Surrogate-model predictions

We ran surrogate DFT-HSE06 on a Hf_{Zn}-V_{Zn} pair in zincite (ZnO) (remark: shallow levels aren't counted) and found that its donor level (+/0) above E_v is 0.4 eV. When F on O's site next to interstitial Ni in monoclinic HfO2 (space group P21/c) is calculated with ML-DFT-HSE06 (remark: shallow levels aren't counted), the donor level (+/0) above E_v is 4.98 eV. We ran surrogate DFT-HSE06 on an Y_{Ti}-Li_{i} pair in anatase (TiO2) (remark: shallow levels aren't counted) and found that its donor level (+/0) above E_v is 0.91 eV. When a C_{O}-F_{i} pair in beta-Ga2O3 (space group C2/m, #12) is calculated with surrogate DFT-HSE06 (remark: shallow levels aren't counted), the acceptor level (0/-) above E_v is 2.83 eV.